Machine-learning estimates, not calculations

surrogate HSE06 hybrid DFT predicts that the Lu-Y pair (Lu(Hf)–Y(Hf)) in HfO2 (Pca21, No. 29) has a binding energy (positive if they attract) (Fermi level at mid-gap) of -0.16 eV.
ML-predicted HSE06 hybrid DFT predicts that the Ga-H pair (Ga(Ge)–H(i)) in quartz-type GeO2 has a binding energy (positive if they attract) (Fermi level at the conduction band's bottom) of -0.04 eV.
surrogate HSE06 hybrid DFT predicts that the Br-Se pair (Br(N)–Se(N)) in wurtzite GaN has a binding energy (positive if they attract) (Fermi level at the conduction band's bottom) of 0.03 eV.
ML-estimated HSE06 hybrid DFT predicts that the Mo-N pair (Mo(Ga)–N(i)) in monoclinic Ga2O3 has a binding energy (positive if they attract) (Mo_Ga(+1) + N_i(0) → Mo_Ga–N_i(+1)) of 0.93 eV.